Machine-learning estimates, not calculations

Crystal	Functional	Remark	Work of separation [J/m²]
TmIn$_{3}$(100)/silver indium selenide (101) interface	ML-r2SCAN+rVV10	this method failed a lab check: work of separation	1.4
chromium tetraboride (100)/NbRh$_{3}$(110) interface	ML-r2SCAN+rVV10	-	5.4
Fm-3m NaCl(110) on I4/mmm Sr2ZnN2(001)	ML-r2SCAN+rVV10	-	0.5
P63/mmc Os(0001) on P63/mmc Ta2GaC(0001)	ML-r2SCAN+rVV10	-	6.1